Within ML-RPBE, the orthorhombic CaTm$_2$Hg$_{13}$Pt$_4$ (100) surface (Imm2, no. 44) is found to have a RPBE-calculated adsorption energy E$_{ads}$ for OH of -0.78 eV.

Within ML-RPBE, the (102) surface of Cr2AlP (P4/nmm) is found to have a DFT-RPBE adsorption energy E$_{ads}$ of C of 2.07 eV.

The (010) surface of Fe2Mo3O12 (Pbcn) was studied in ML-r2SCAN meta-GGA, where its nitrogen adsorption energy calculated with the r²SCAN functional equals 2.85 eV.

Within ML-r2SCAN meta-GGA, the (100) surface of Mg3SnN (Pm-3m) is found to have a nitrogen adsorption energy calculated with the r²SCAN functional of -0.42 eV.

the monoclinic Ni$_2$InS$_3$ (010) surface (Cc, no. 9) was studied in ML-RPBE, where its RPBE-calculated adsorption energy E$_{ads}$ for COOH equals -0.29 eV.

the orthorhombic Y$_2$Mg$_7$OsAu$_8$Sn$_9$ (010) surface (Imm2, no. 44) was studied in ML-RPBE, where its DFT-RPBE adsorption energy E$_{ads}$ of S equals -1.19 eV.

Within an ML model of the study of adsorption in HSE06+D4 (starting from r2SCAN's structures), the hexagonal Ca$_3$IrN$_3$ (0001) surface (P6$_3$/m, no. 176) is found to have a H adsorption energy (HSE06+D4) of -1.06 eV.

the orthorhombic Ni$_5$Ir (102) surface (Amm2, no. 38) was studied in ML-r2SCAN meta-GGA, where its hydrogen adsorption energy calculated with the r²SCAN functional equals -0.73 eV.

Within ML-RPBE, the tetragonal Ti$_2$CuAl$_5$ (100) surface (P4/mmm, no. 123) is found to have a DFT-RPBE adsorption energy E$_{ads}$ of S of -2.39 eV.

Within ML-r2SCAN meta-GGA, the orthorhombic La$_3$B$_4$ (123) surface (Immm, no. 71) is found to have a sulfur adsorption energy calculated with the r²SCAN functional of -3.55 eV.

Within ML-r2SCAN meta-GGA, the (105) surface of CuZnAl4 (I41/amd) is found to have a hydrogen adsorption energy calculated with the r²SCAN functional of -0.33 eV.

Within ML-RPBE, the tetragonal PdB (110) surface (I4$_1$/amd, no. 141) is found to have a DFT-RPBE adsorption energy E$_{ads}$ of O of -0.56 eV.